Crystal, Space group, System, Theory, Remark, Result
GeGa4LaN6, Cm, -, ML-GGA-PBEsol, -, static dielectric constant 16.8
Na2USnSe4, P2/m, (001) surface, ML-r²SCAN+rVV10, -, ionization energy 3.59 eV
Al2CoZr8, Immm, -, ML-r2SCAN meta-GGA, -, formation energy -0.19 eV per atom
Nd2La9Ba3Se14, P63/mmc, -, ML-r²SCAN+rVV10, 4f levels left out, estimated band gap 0.00 eV